# Neural-network predictions for materials that may not exist

## Ca3Pd2Ge3 [R-3m]
ML-r²SCAN results
plasma frequency: 3.51 eV

## Er2LuC2 [P63/mmc]
ML-r²SCAN results
plasma frequency: 2.22 eV